Values estimated by a neural network for real and hypothetical materials (not first-principles results)

When the (112) facet of VPd₇ (space group I4/mmm, No. 139) is calculated with ML-r2SCAN, the E_surf is 1.75 J/m2. When single-layer zirconium trisulfide on a gold(100) electrode is calculated with ML-r²SCAN+rVV10, the ideal work of separation (unrelaxed) is 0.63 J/m2. We ran ML-r2SCAN on the (100) facet of CuZn₂LaS₄ (space group I4̄, No. 82) and found that its ionisation energy is 5.16 eV. When Sc₃CuPd₆Pt₂ (space group C222₁, No. 20) is calculated with ML-r2SCAN, the Drude plasma energy ħΩ_p is 3.79 eV. We ran ML-r²SCAN+rVV10 on the (Cl_O + O_Cl) defect complex in C₁₄H₁₂InCl₅O₈ (space group Aea2, No. 41) (charge: 0) and found that its close anti-site pair energy is 2.19 eV. When the HfZr/hafnium silicate interface is calculated with ML-r2SCAN (remark: a learned potential made the glass; this method failed a lab check), the metal gate effective work function is 3.93 eV. When Al incorporated on the Be sublattice (Al_Be) in Ag₂BeZrSe₄ (space group I4̄, No. 82) (in the growth that favours it most) is calculated with ML-r²SCAN with HSE06 band edges (remark: further charges may be stable), the defect formation energy at mid-gap is 0.46 eV. We ran ML-r2SCAN on a neutral Mn vacancy in MnScHf3N5 (space group Cm) (Mn-rich) and found that its E_form is 0.35 eV. When the OsNi/hafnium oxide interface is calculated with ML-r2SCAN (remark: a learned potential made the glass; this method failed a lab check), the metal gate effective work function is 4.38 eV. We ran ML-r2SCAN on amorphous Mg₂₂Se₇₈ (remark: a learned potential made the glass) and found that its static dielectric constant ε_0 is 10.3. We ran ML-r²SCAN with HSE06 band edges on a Ta antisite on the La site (Ta_La) in lanthanum orthotantalate (space group C2/c, No. 15) (in the growth that favours it most) (remark: further charges may be stable) and found that its defect formation energy at mid-gap is -0.12 eV. When Yb4Zr3TiO12 (space group P-1) is calculated with ML-r2SCAN, the E_form is -3.52 eV atom⁻¹. We ran ML-r2SCAN on a dilute P solute in Pt (space group Fm-3m) and found that its solution energy referenced to the solute's elemental chemical potential is 0.37 eV. When Co₃ZrC₂NHCl (space group R3m, No. 160) is calculated with ML-r2SCAN, the G is 29.7 GPa. We ran ML-r2SCAN on LaRu₃Sn₇ (space group P6₃mc, No. 186) and found that its Drude plasma energy ħΩ_p is 1.75 eV. We ran ML-r²SCAN+rVV10 with HSE06 band edges on Pmc21 AlInN2(010) [wurtzite (10-10)] on P42/mnm MgF2(110) and found that its valence band lineup (film measured from the substrate) is 4.83 eV.